Machine-learning estimates, not calculations

Q: What does estimated HSE06 give for N on O's site next to a vacancy of Zr in monoclinic ZrO2 (remark: shallow levels aren't counted)?
A: The transition level for +1/0 relative to the VBM is 2.49 eV.

Task: estimate the surrogate HSE06 result for a complex of the Nb_Si substitutional defect and interstitial Cu at nearest-neighbour separation in zircon, ZrSiO4 (remark: shallow levels aren't counted).
Answer: thermodynamic -1/-2 level above the valence band 5.99 eV

Q: What does ML-estimated HSE06 give for F on O's site next to Ni on Si's site in sinoite (Si2N2O) (remark: shallow levels aren't counted)?
A: The 0/-1 level relative to the VBM is 1.78 eV.

Task: estimate the ML-estimated HSE06 result for the V_O-Li_i pair in HfZrO4 (Pc) (an ordered alloy) (remark: shallow levels aren't counted).
Answer: -1/-3 ionization level above the VBM 5.49 eV

Q: What does ML-HSE06 give for the first-neighbour pair formed by P on the Hf sublattice and one H atom in an interstitial position in polar orthorhombic HfO2 (remark: shallow levels aren't counted)?
A: The location of ε(0/-2) above the valence band edge is 4.59 eV.

Q: What does ML-predicted HSE06 give for the K interstitial as a nearest neighbour of the Co_i defect in diamond cubic Si (Fd-3m) (remark: shallow levels aren't counted)?
A: The thermodynamic charge transition level (+1/0) from the valence band is 1.06 eV.

Q: What does surrogate HSE06 give for Ti on W's site next to interstitial vanadium (V, which isn't a vacancy) in 2H-WSe2 (P63/mmc) (remark: shallow levels aren't counted)?
A: The transition level ε(0/+) measured from the VBM is 0.16 eV.

Task: estimate the surrogate HSE06 result for the F_O-O_i pair in α-Al2O3 (remark: shallow levels aren't counted).
Answer: thermodynamic +1/-1 level above the valence band 3.33 eV

Task: estimate the surrogate HSE06 result for Y on Al's site next to interstitial Co in rhombohedral LaAlO3 (R-3c) (remark: shallow levels aren't counted).
Answer: +1/0 ionization level above the VBM 4.32 eV

Q: What does surrogate HSE06 give for a single Hf atom replacing B with Ca at a site normally held by B as its nearest neighbour in BN (F-43m) (remark: shallow levels aren't counted)?
A: The E(0/-1) − E_VBM is 5.41 eV.

Task: estimate the ML-estimated HSE06 result for a W_Ga substitution beside a cadmium atom occupying a gallium site in wurtzite GaN (P63mc) (remark: shallow levels aren't counted).
Answer: energy of the +2/+1 transition above the valence band top 1.66 eV

Task: estimate the ML-predicted HSE06 result for the Ta_B substitutional defect in the first coordination shell of Si at a site normally held by As in cubic BAs (remark: shallow levels aren't counted).
Answer: position of the 0/-1 level above the VBM 1.8 eV

Task: estimate the ML-estimated HSE06 result for the first-neighbour pair formed by Ga on the O sublattice and As substituting for Si in alpha-quartz SiO2 (P3221) (remark: shallow levels aren't counted).
Answer: ε(+4/+3) referenced to the valence band edge 0.45 eV

Task: estimate the ML-HSE06 result for La on Si's site next to Sn on Hf's site in zircon-type HfSiO4 (remark: shallow levels aren't counted).
Answer: (0/-1) level measured from the valence band maximum 1.53 eV

Task: estimate the ML-HSE06 result for substitutional scandium on the magnesium sublattice paired with interstitial cobalt in MgO (Fm-3m) (remark: shallow levels aren't counted).
Answer: thermodynamic +2/+1 level above the valence band 4.77 eV

Task: estimate the ML-HSE06 result for the first-neighbour pair formed by F on the O sublattice and one Cu atom in place of a host Ga atom in β-Ga2O3 (remark: shallow levels aren't counted).
Answer: transition level above valence band (+1/0) 1.19 eV

Q: What does surrogate HSE06 give for P on the O sublattice directly beside the Ti-on-In substitution in crystalline InGaZnO4, with Ga and Zn ordered in rows (remark: shallow levels aren't counted)?
A: The energy of the +2/0 transition above the valence band top is 1.71 eV.

Task: estimate the estimated HSE06 result for F at an interstitial site and Si occupying one O site on neighbouring sites in ceria (CeO2) (remark: shallow levels aren't counted).
Answer: transition level above valence band (-1/-3) 3.09 eV

Task: estimate the estimated HSE06 result for a nearest-neighbor pair of a V_Sb vacancy and a Li_Ga substitution in zinc-blende GaSb (F-43m) (remark: shallow levels aren't counted).
Answer: thermodynamic charge transition level (+1/-1) from the valence band 0.02 eV

Q: What does ML-estimated HSE06 give for the C_O-H_i complex in rutile TiO2 (remark: shallow levels aren't counted)?
A: The transition level above valence band (+3/+1) is 2.52 eV.

Task: estimate the ML-predicted HSE06 result for a single Te atom replacing O paired with Ta occupying one Ti site at nearest-neighbour distance in tetragonal SrTiO3 (I4/mcm) (remark: shallow levels aren't counted).
Answer: +7/+5 level, VBM-referenced 0.74 eV

Q: What does ML-predicted HSE06 give for a complex of silver replacing an aluminum atom and a Sc_Al substitution in wurtzite AlN (P63mc) (remark: shallow levels aren't counted)?
A: The thermodynamic -1/-2 level above the valence band is 2.22 eV.

Task: estimate the surrogate HSE06 result for In substituting for Sn and Cu substituting for Sn side by side in litharge-type SnO (remark: shallow levels aren't counted).
Answer: transition level above valence band (0/-1) 0.34 eV

Task: estimate the ML-HSE06 result for Au on Si's site next to C on Si's site in 4H-SiC (remark: shallow levels aren't counted).
Answer: -2/-3 level relative to the VBM 2.99 eV

Q: What does estimated HSE06 give for N on O's site next to interstitial Cu in wurtzite ZnO (remark: shallow levels aren't counted)?
A: The +2/+1 thermodynamic level (from VBM) is 0.38 eV.

Task: estimate the ML-estimated HSE06 result for Fe substituting for Ga next to a missing Ga atom in CuAu-I ordered InGaAs2 (P-4m2) (an ordered alloy) (remark: shallow levels aren't counted).
Answer: 0/-1 ionization level above the VBM 0.08 eV

Task: estimate the ML-estimated HSE06 result for the Ba_Be-H_i complex in wurtzite BeO (remark: shallow levels aren't counted).
Answer: thermodynamic +2/+1 level above the valence band 0.55 eV

Task: estimate the ML-predicted HSE06 result for N on C's site next to interstitial Be in C (Fd-3m) (remark: shallow levels aren't counted).
Answer: position of the +2/+1 level above the VBM 0.36 eV

Q: What does ML-HSE06 give for a complex of Ga on the Zn sublattice and the O_S substitutional defect at nearest-neighbour separation in zinc-blende ZnS (remark: shallow levels aren't counted)?
A: The ε(+1/-1) referenced to the valence band edge is 2.9 eV.

Q: What does estimated HSE06 give for a boron atom occupying an yttrium site paired with a potassium interstitial in bixbyite Y2O3 (remark: shallow levels aren't counted)?
A: The (0/-1) level measured from the valence band maximum is 4.84 eV.

Task: estimate the ML-predicted DFT-HSE06 result for Mo incorporated on the In sublattice complexed with a vanadium interstitial defect in bixbyite indium oxide (Ia-3) (remark: shallow levels aren't counted).
Answer: (3+/4+) defect level above the top of the valence band 1.56 eV

Q: What does surrogate HSE06 give for the Ga_Te-F_i complex in zinc-blende ZnTe (remark: shallow levels aren't counted)?
A: The transition level above valence band (0/-1) is 0.73 eV.